{"formula": "amorphous SnAsSe (atomic ratio Sn:As:Se = 6:32:62)", "xc": "ML-r2SCAN meta-GGA", "remark": "a learned potential made the glass", "ε_s": 12.0}
{"formula": "Al2Ca3Si3O12", "sg": "Ia-3d", "case": "Ti_Al", "xc": "ML-r2SCAN with HSE06 band edges", "remark": "further charges may be stable", "(0/1−) thermodynamic transition level above the valence band edge [eV]": 6.29}